Estimates for ideal, clean interfaces

Cmcm ZrSi2(001) on P42/mnm MoO2(101) was studied in surrogate r²SCAN+rVV10, where its work of interfacial separation equals 2.47 J/m2. Pm-3m TaIr3(111) on R-3m KPrTe2(0001) was studied in surrogate r²SCAN+rVV10 (remark: this method failed a lab check: work of separation), where its work of interfacial separation equals 0.56 J/m2. CaHBr(001) [P4/nmm] on top of NaMgF3(101) [Pnma] was studied in surrogate r²SCAN+rVV10, where its work of interfacial separation equals 0.29 J/m2. Within surrogate r²SCAN+rVV10, TaNi3(100) [Pmmn] on top of Bi2Te2Se(0001) [R-3m] (remark: this method failed a lab check: work of separation) is found to have a work of interfacial separation of 1.39 J/m2. Within surrogate r²SCAN+rVV10, TaB(010) [Cmcm] on top of AuZn(110) [Pm-3m] is found to have a work of interfacial separation of 3.62 J/m2. Within surrogate r²SCAN+rVV10, Fm-3m NbN(100) on P63/mmc LaSeF(10-12) (remark: this method failed a lab check: work of separation) is found to have a work of interfacial separation of 1.11 J/m2. I4/mcm Zr2Ni(211) on Fm-3m LaBi(100) was studied in surrogate r²SCAN+rVV10, where its work of interfacial separation equals 1.85 J/m2. Within surrogate r²SCAN+rVV10, Fm-3m CeO2(110) on Ibam SiS2(110) is found to have a work of interfacial separation of 0.29 J/m2.